Approximate values from a learned model for possibly hypothetical materials (not calculations):

[ML-hybrid DFT (HSE06)] orthorhombic Fe5 O11 Os1 Sr1 [Pnma]: electronic contribution to the dielectric constant = 5.9
[ML-DFT (r2SCAN)] cubic Ag1 Cu2 Sc1 [Fm-3m]: shear modulus = 33 GPa
[ML-DFT (r2SCAN)] tetragonal Au3 Co2 Fe1 Y6 [I4/mmm]: unscreened plasma frequency = 3.5 eV
[ML-DFT (r2SCAN)] CoTi3Te6 [R-3]: unscreened plasma frequency = 1.8 eV
[ML-hybrid DFT (HSE06)] monoclinic K1 La1 O9 Ra1 Re1 Ti2 [Pm]: predicted band gap = 1.4 eV
[ML-DFT (r2SCAN)] MgAl2Te4 [P-42m]: electronic dielectric permittivity εel (r2SCAN meta-GGA) = 6.4
[ML-DFT (r2SCAN)] monoclinic In9 Ir12 La6 Mo7 Ta1 Ti3 [Pm]: shear modulus = 54 GPa
[ML-r2SCAN+rVV10 with HSE06 band edges] P42/mnm SnO2(110) on a P63/mmc WSe2(0001) substrate: valence band offset ΔEv (positive if lower in WSe2) = -3.2 eV
[ML-r2SCAN+rVV10] Fm-3m NaCl(100) grown on P-3m1 BaMg2Sb2(10-11) (remark: this method failed a lab check): ideal work of separation = 0.4 J/m²
[ML-DD-RSH-CAM] triclinic Ca1 Ge1 O5 Zr1 [P-1], nitrogen-on-oxygen substitution (NO) (remark: further charges may be stable): (+1/0) level relative to the valence band maximum = 3.3 eV
[ML-r2SCAN+rVV10 with HSE06 band edges] film of Pm-3m SrMg(111) on C2/c MgGeO3(110) (remark: this method failed a lab check): φBn = 0.2 eV
[ML-DFT (r2SCAN)] amorphous Si0.38Zr0.32Ta0.3O2.15 (remark: a learned potential made the glass): ε(0) = 12
[ML-HSEsol] orthorhombic P1 Sb1 Si1 Zn1 [I212121]: low-frequency dielectric constant = 13
[ML-r2SCAN+U] SrMn3Ge3WO14 [P-1], at 300 K: isotopically pure lattice thermal conductivity = 2.5 W/(m·K)
[ML-r2SCAN+rVV10] In2Se2S [Pnma], S and In on each other's sites, charge: 0: defect formation energy E_form of a closely spaced antisite pair = 3.1 eV
[ML-r2SCAN with HSE06's shift] amorphous Se0.49As0.41Al0.1 (remark: a learned potential made the glass; this method failed a lab check): predicted Eg (Tauc) = 1.5 eV
[ML-DFT (r2SCAN)] orthorhombic O8 P2 Zn3 [Cmce]: ΔEf = -2.1 eV/atom
[ML-r2SCAN+rVV10] Pm-3m CsCl(110) grown on P4/mmm TiAl(101) (remark: this method failed a lab check): ideal work of separation = 0.6 J/m²
[ML-hybrid DFT (HSE06)] Te2S5 [P-1], (011) surface, from the bulk band edges: ionisation energy = 5.8 eV
[ML-r2SCAN+rVV10] SrCdSb [C2/m]: compression modulus = 39 GPa
[ML-DFT (r2SCAN)] triclinic K3 Li1 Na2 P18 [P1], (100)-oriented surface: ionisation energy = 4.4 eV
[ML-r2SCAN0] monoclinic Ca5 O21 Si8 [C2/c]: electronic contribution to the dielectric constant = 2.5
[ML-DD-RSH-CAM with spin-orbit coupling] rhombohedral Ge1 O12 S3 Zn1 [R3c]: predicted band gap = 7.6 eV
[an ML model of the study of adsorption in HSE06 (starting from r2SCAN's structures)] monoclinic Ag1 Ga3 O7 P1 [P21/c], (100)-oriented surface: E_ads(N) from HSE06 = 2.5 eV
[ML-DFT (r2SCAN)] rhombohedral P6 Sn4 Ta3 Ti6 [R-3m], (0001)-oriented surface: E_vac − EF = 4.9 eV
[ML-HSE06+SOC] Hg0.25Mg0.75Se0.6875Te0.3125/CdS0.25Se0.625Te0.125 heterostructure, pseudomorphic on AlSb(110) (remark: this method failed a lab check): valence band offset ΔEv (positive if lower in CdS0.25Se0.625Te0.125) = 0.0 eV
[ML-HSE06+SOC] Al0.875Ga0.125P0.6875Sb0.3125/Al0.5Ga0.5As0.0625P0.9375 heterostructure, pseudomorphic on AlAs0.4375P0.5625(001) (remark: this method failed a lab check): conduction band offset ΔEc (positive if lower in Al0.875Ga0.125P0.6875Sb0.3125) = 0.1 eV
[ML-DFT (r2SCAN)] hexagonal Co2 Ge1 La1 [P63/mmc], (10-10)-oriented surface: C adsorption energy (r2SCAN) = 1.8 eV
[ML-hybrid DFT (HSE06)] ZnNiP2O7 [P21/c]: predicted band gap = 5.6 eV
[ML-hybrid DFT (HSE06)] tetragonal O4 Sr2 Ti1 [I4/mmm], zirconium-on-titanium substitution (ZrTi) (remark: further charges may be stable): (+1/0) level relative to the valence band maximum = 0.3 eV
[ML-DFT (r2SCAN)] cubic Ge5 Pd5 Sr4 [Pn-3m], (110)-oriented surface: E_vac − EF = 2.9 eV
[ML-r2SCAN with hybrid band edges] amorphous Zr0.9Al0.1O1.95 on monolayer WS2 (remark: a learned potential made the glass; this method failed a lab check): electron tunneling barrier = 1.5 eV